{"compound": "glassy SiB19C5.333N8 (density 2.797 g/cm³)", "method": "ML-r2SCAN", "remark": "a learned potential made the glass", "zero-frequency dielectric constant": 11.8}
{"compound": "a-Si0.86Zr0.14OxNy (N/(N+O) = 0.29)", "method": "ML-r2SCAN", "remark": "a learned potential made the glass", "zero-frequency dielectric constant": 6.69}
{"compound": "a-SnO2-SiO2-Ga2O3 (26.2 mol% SiO2 and 4.7 mol% Ga2O3, balance SnO2)", "method": "ML-r2SCAN", "remark": "a learned potential made the glass", "zero-frequency dielectric constant": 11.4}
{"compound": "amorphous Sn72Ge22B6 oxide", "method": "ML-r2SCAN", "remark": "a learned potential made the glass", "zero-frequency dielectric constant": 13.0}
{"compound": "a-Si0.47Hf0.38Al0.15OxNy (N/(N+O) = 0.5)", "method": "ML-r2SCAN", "remark": "a learned potential made the glass", "zero-frequency dielectric constant": 12.8}
{"compound": "amorphous Zr55Si37La8 oxynitride with 25% N", "method": "ML-r2SCAN", "remark": "a learned potential made the glass", "zero-frequency dielectric constant": 17.7}
{"compound": "amorphous Mo67Ga33 oxide", "method": "ML-r2SCAN", "remark": "a learned potential made the glass", "zero-frequency dielectric constant": 9.9}
{"compound": "a-HfO2-Bi2O3-BaO (25 mol% BaO and 13.6 mol% Bi2O3, balance HfO2)", "method": "ML-r2SCAN", "remark": "a learned potential made the glass", "zero-frequency dielectric constant": 18.2}
{"compound": "a-As2S70Se21Sr7", "method": "ML-r2SCAN", "remark": "a learned potential made the glass", "zero-frequency dielectric constant": 6.60}
{"compound": "a-HfO2-PbO-ZrO2 (17 mol% PbO and 13 mol% ZrO2, balance HfO2)", "method": "ML-r2SCAN", "remark": "a learned potential made the glass", "zero-frequency dielectric constant": 20.7}
{"compound": "a-Al2O3-Nb2O5-Ta2O5-SiO2 (21.3 mol% Nb2O5, 14.8 mol% SiO2 and 9.3 mol% Ta2O5, balance Al2O3)", "method": "ML-r2SCAN", "remark": "a learned potential made the glass", "zero-frequency dielectric constant": 11.6}
{"compound": "amorphous Al58Mg30Si12 oxide", "method": "ML-r2SCAN", "remark": "a learned potential made the glass", "zero-frequency dielectric constant": 8.2}
{"compound": "a-Ga2O3-P2O5-Al2O3-In2O3 (23 mol% P2O5, 21 mol% Al2O3 and 20 mol% In2O3, balance Ga2O3)", "method": "ML-r2SCAN", "remark": "a learned potential made the glass", "zero-frequency dielectric constant": 9.1}
{"compound": "a-Al2O3-SiO2-P2O5 (43.3 mol% Al2O3 and 6 mol% P2O5, balance SiO2)", "method": "ML-r2SCAN", "remark": "a learned potential made the glass", "zero-frequency dielectric constant": 5.96}
{"compound": "a-Hf0.51Zr0.35Te0.14O2", "method": "ML-r2SCAN", "remark": "a learned potential made the glass", "zero-frequency dielectric constant": 20.0}
{"compound": "amorphous Y49Hf31Si20 oxide", "method": "ML-r2SCAN", "remark": "a learned potential made the glass", "zero-frequency dielectric constant": 15.6}
{"compound": "amorphous Hf82Ta11Sr7 oxynitride with 6% N", "method": "ML-r2SCAN", "remark": "a learned potential made the glass", "zero-frequency dielectric constant": 19.2}
{"compound": "a-SiO2-HfO2-Na2O-GeO2 (32.8 mol% HfO2, 13 mol% Na2O and 9 mol% GeO2, balance SiO2)", "method": "ML-r2SCAN", "remark": "a learned potential made the glass", "zero-frequency dielectric constant": 8.3}
{"compound": "a-N0.46B0.44H0.1 (2.984 g/cc)", "method": "ML-r2SCAN", "remark": "a learned potential made the glass", "zero-frequency dielectric constant": 8.1}
{"compound": "amorphous Si49Al40Ca11 oxynitride with 49% N", "method": "ML-r2SCAN", "remark": "a learned potential made the glass", "zero-frequency dielectric constant": 8.9}
{"compound": "a-Hf0.6Zr0.24Si0.16OxNy (N/(N+O) = 0.09)", "method": "ML-r2SCAN", "remark": "a learned potential made the glass", "zero-frequency dielectric constant": 18.1}
{"compound": "a-Hf0.66Si0.18Zr0.16O2", "method": "ML-r2SCAN", "remark": "a learned potential made the glass", "zero-frequency dielectric constant": 16.3}
{"compound": "a-Ge38Se10Te52", "method": "ML-r2SCAN", "remark": "a learned potential made the glass", "zero-frequency dielectric constant": 25.1}
{"compound": "amorphous Al76N24 oxynitride with 50% N", "method": "ML-r2SCAN", "remark": "a learned potential made the glass", "zero-frequency dielectric constant": 10.9}